Surrogate-model predictions

When the Te-O pair (Te_O–O_i) in baddeleyite-type HfO2 is calculated with estimated HSE06 (remark: shallow levels aren't counted), the transition level above valence band (+4/+2) is 1.47 eV.
When K on Zn's site next to W on Zn's site in InGaZnO4 in P2/m (an ordered alloy) is calculated with surrogate HSE06, the binding energy (positive if they attract) (K_Zn(-1) + W_Zn(+3) → K_Zn–W_Zn(+2)) is 1 eV.
We ran ML-estimated r²SCAN on Br migration by the interstitial mechanism in TiO2 in I41/amd (anatase, charge +3) and found that its migration barrier is 1.32 eV.
We ran surrogate HSE06 on Be on Zr's site next to Re on Zr's site in monoclinic ZrO2 in P21/c and found that its binding energy (positive if they attract) (Fermi level at the host's own trapped hole's level) is -0.19 eV.
When the Ta-Cl pair (Ta_Zn–Cl_i) in ZnSe is calculated with estimated HSE06, the binding energy (positive if they attract) (Fermi level at the valence band's top) is -0.05 eV.
When the Bi-vacancy pair (Bi_Si–V_Si) in 4H-SiC is calculated with estimated HSE06 (remark: shallow levels aren't counted), the transition level above valence band (+1/0) is 0.64 eV.
We ran surrogate r²SCAN on Zr interstitial migration in orthorhombic YF3 (q=+4) and found that its migration barrier is 2.33 eV.
We ran estimated HSE06 on O on As's site next to interstitial Cl in zinc-blende GaAs in F-43m and found that its binding energy (positive if they attract) (Fermi level at the conduction band's bottom) is 1 eV.
When the S-Y pair (S_O–Y_Al) in alpha-Al2O3 is calculated with ML-estimated HSE06, the binding energy (positive if they attract) (between neutral defects) is 0.15 eV.
When the Se-Y pair (Se_O–Y_In) in cubic In2O3 is calculated with estimated HSE06 (remark: shallow levels aren't counted), the transition level above valence band (+6/+4) is 0.49 eV.
We ran surrogate HSE06 on the In-Cr pair (In_Mo–Cr_i) in 2H-MoS2 and found that its binding energy (positive if they attract) (between neutral defects) is 3.49 eV.
We ran estimated HSE06 on the Cl-Li pair (Cl_N–Li_i) in GaN (remark: shallow levels aren't counted) and found that its transition level above valence band (+3/+1) is 2.51 eV.
When Au on Si's site next to Nb on Si's site in diamond cubic Si in Fd-3m is calculated with estimated HSE06, the binding energy (positive if they attract) (Au_Si(-1) + Nb_Si(+1) → Au_Si–Nb_Si(0)) is 1.2 eV.
We ran ML-HSE06 on the F-H pair (F_i–H_i) in MgO (remark: shallow levels aren't counted) and found that its transition level above valence band (0/-2) is 5.57 eV.
When C on As's site next to Cl on As's site in zinc-blende AlAs in F-43m is calculated with ML-predicted HSE06 (remark: shallow levels aren't counted), the transition level below conduction band (+1/0) is 0.47 eV.
We ran ML-HSE06 on the vacancy-Mn pair (V_Ge–Mn_i) in zinc-blende Si0.5Ge0.5 (alloy with ordered site occupancy) (remark: shallow levels aren't counted) and found that its transition level below conduction band (-1/-2) is 0.02 eV.
We ran ML-predicted r²SCAN on P interstitial migration in α-quartz GeO2 (q=+3) and found that its migration barrier is 1.53 eV.
When the Ga-Ta pair (Ga_Al–Ta_Al) in AlN is calculated with ML-estimated HSE06, the binding energy (positive if they attract) (Ga_Al(0) + Ta_Al(+1) → Ga_Al–Ta_Al(+1)) is 0.03 eV.
We ran ML-HSE06 on the Al-Zn pair (Al_Ge–Zn_Ge) in Ge and found that its binding energy (positive if they attract) (Fermi level at the conduction band's bottom) is -0.93 eV.
We ran ML-predicted r²SCAN on Cr interstitial migration in hexagonal BN (q=+1) and found that its migration barrier is 0.3 eV.
We ran estimated HSE06 on the Hf-La pair (Hf_Ti–La_Ti) in antiferrodistortive SrTiO3 (remark: shallow levels aren't counted) and found that its transition level above valence band (0/-1) is 0.65 eV.
When the Ge-Ge pair (Ge_In–Ge_In) in InP is calculated with ML-HSE06, the binding energy (positive if they attract) (Ge_In(+1) + Ge_In(+1) → Ge_In–Ge_In(+2)) is -0.35 eV.
We ran ML-estimated HSE06 on Br on O's site next to Sn on Si's site in α-quartz SiO2 in P3221 (remark: shallow levels aren't counted) and found that its transition level above valence band (+1/0) is 4.4 eV.
We ran estimated HSE06 on the Sc-vacancy pair (Sc_Zn–V_O) in ZnO and found that its binding energy (positive if they attract) (Fermi level at the conduction band's bottom) is -0.37 eV.